Within ML-r²SCAN with HSE06 band edges, a LaIr5 contact to InAlAs2(001) (remark: this method failed a lab check) is found to have an n-type Schottky barrier of 0.4 eV.
Within ML-r2SCAN, Br2OHf (space group I-42d, no. 122) (at 300 K) is found to have a lattice contribution to thermal conductivity in the isotopically pure limit of 4 W m⁻¹ K⁻¹.